formula & symmetry & method & Poisson's coefficient ν \\
\hline
Ce4Cr3Ge4Pt & #62 & ML-r²SCAN & 0.229 \\
Hf4SiC2S & P-6m2 & ML-r²SCAN & 0.227 \\